# Approximate values from a learned model for materials that may not exist

According to ML-r2SCAN+rVV10, a film of Ti(0001) on Sr4As2O(001) (remark: this method failed a lab check) has an ideal work of separation (W_sep) of 1.4 J/m2.

At the ML-DFT-r2SCAN level, KAcW2O8 (C2/m, No. 12) shows a conduction-band effective mass of 4 mₑ.